Values estimated by a neural network for materials that may not exist (not simulated directly).

When K vacancy in K4Ga3AlO8 (space group P4/nmm) is calculated with ML-r2SCAN with HSE06 band edges (remark: further charges may be stable), the acceptor level (0/-) above E_v is 1.14 eV.
We ran ML-r2SCAN meta-GGA on TeCoO2 (space group No. 12) and found that its predicted energy gap is 0.00 eV.